# ML estimates (not simulated directly)

## film of Bi₂Se₃(0001) on Ag₂ZnSiS₄(010)
ML-r²SCAN+rVV10 with HSE06 band edges results
conduction band offset (Bi₂Se₃ relative to Ag₂ZnSiS₄): -2.25 eV

## P-4m2 AlInAs2(100) [zincblende (110)] on R-3m RbHoSe2(10-14), fit 3
ML-r²SCAN+rVV10 with HSE06 band edges results
remark: 4f levels left out
conduction band offset (AlInAs₂ relative to RbHoSe₂): -0.45 eV

## film of SrO₂(001) on CdZnTe₂(112) [zincblende (110)]
ML-r²SCAN+rVV10 with HSE06 band edges results
conduction band offset (SrO₂ relative to CdZnTe₂): 1.99 eV

## film of LaInO₃(100) on AgAlSe₂(101)
ML-r²SCAN+rVV10 with HSE06 band edges results
conduction band offset (LaInO₃ relative to AgAlSe₂): 0.28 eV